All values below are estimates from a machine-learned model of what the named method would give, not calculations or measurements. Some random noise has been added.

Note on an interface between a-Tb₂O₃ and silicon(001) containing the oxygen interstitial (remark: an idealized interface; a learned potential made the glass): solute segregation energy (energy with the dopant at its preferred interface site less that with it in the semiconductor) with surrogate r2SCAN meta-GGA is -1.9 eV.
For the Cu_i defect at an interface site in the tungsten (bcc)/silicon(110) stack (remark: an idealized interface), we find the surrogate r2SCAN meta-GGA interfacial segregation energy to be -1.3 eV.
With surrogate r2SCAN meta-GGA, the segregation energy (best interface site versus semiconductor bulk, negative values favour pile-up) for the ruthenium interstitial at the buried interface of a-Al₀.₈Y₀.₂O₁.₅-covered germanium(001) (remark: an idealized interface; a learned potential made the glass) is -0.9 eV.
In the case of an extra cobalt atom between lattice sites at the interface between scandium monosilicide (CrB type) and germanium(001) (remark: an idealized interface), the interface segregation energy (lowest-energy interface site minus semiconductor bulk site) from surrogate r2SCAN meta-GGA is -2.6 eV.
